Estimated by a model fitted to DFT

monoclinic HfO2, F_O-Be_i pair
functional: estimated HSE06
binding energy with pair and constituents neutral: 0.51 eV

rhombohedral LaAlO3, In in place of one La atom paired with substitutional Mn on the La sublattice
functional: ML-predicted HSE06
remark: shallow levels aren't counted
+2/+1 level, VBM-referenced: 0.42 eV

cassiterite (SnO2), Zn occupying one Sn site and a single Mg atom replacing Sn side by side
functional: estimated HSE06
association energy for Mg_Sn(-2) + Zn_Sn(-1) → Mg_Sn–Zn_Sn(-3): -0.13 eV

cubic BAs, Sb substituting for B beside a Be atom occupying a B site
functional: surrogate HSE06
stabilization energy of the pair in Be_B(-1) + Sb_B(+1) → Be_B–Sb_B(0): 0.54 eV

GaSb in F-43m, Cd migration by the interstitial mechanism, zinc-blende, charge +2
functional: ML-HSE06
energy barrier for diffusion (excluding formation): 0.42 eV

theta-Al2O3 in C2/m, complex of the Fe-on-Al substitution and one Y atom in place of a host Al atom at nearest-neighbour separation
functional: estimated HSE06
binding energy (positive if they attract) (Fe_Al(+1) + Y_Al(+1) → Fe_Al–Y_Al(+2)): 0.11 eV

monoclinic ZrO2, interstitial Na beside Cl replacing an O atom
functional: ML-HSE06
E_B (neutral): 0.55 eV

anatase TiO2, Ge on the Ti sublattice paired with one Al atom in place of a host Ti atom at nearest-neighbour distance
functional: ML-predicted HSE06
remark: shallow levels aren't counted
transition level above valence band (0/-1): 0.81 eV

zinc-blende SiGe in F-43m, extra K atom between lattice sites in the first coordination shell of one Cr atom in an interstitial position, an ordered alloy
functional: ML-HSE06
Fermi-level-dependent binding energy at the valence band's top: -0.17 eV

GaAs, Re on interstitial sites carrying total charge +3, zinc-blende
functional: surrogate HSE06
diffusion barrier: 1.47 eV

zinc-blende ZnSe, Zr_Zn-Zr_Zn complex
functional: estimated HSE06
remark: shallow levels aren't counted
transition level above valence band (+2/+1): 1.83 eV

h-BN, complex of In substituting for B and F on the N sublattice at nearest-neighbour separation
functional: estimated HSE06
binding energy when E_F lies at mid-gap: 2.97 eV

bulk 2H-MoS2, single Zr atom replacing Mo adjacent to the Na interstitial
functional: estimated HSE06
energy gain upon Zr_Mo(-2) + Na_i(+1) → Zr_Mo–Na_i(-1): 0.8 eV

bixbyite Y2O3, Ca_Y substitutional defect directly beside S substituting for O
functional: estimated HSE06
defect-pair binding energy for Ca_Y(-1) + S_O(0) → Ca_Y–S_O(-1): 0.29 eV

α-quartz SiO2, one Li atom in an interstitial position directly beside a single F interstitial
functional: estimated HSE06
remark: shallow levels aren't counted
charge transition level (+1/0) below the conduction band minimum: 7.01 eV

fluorite-type calcium fluoride in Fm-3m, diffusion of interstitial vanadium, q = +3
functional: surrogate r2SCAN
migration barrier: 2.09 eV